{"formula": "trigonal GeO₆TaY", "sg": "P312", "xc": "ML-r²SCAN, of the electrons alone, at long wavelengths", "optical anisotropy Δn": 0.156}
{"formula": "orthorhombic IrNa₃O₇", "sg": "Pmmn", "xc": "ML-HSE06", "optical anisotropy Δn": 0.348}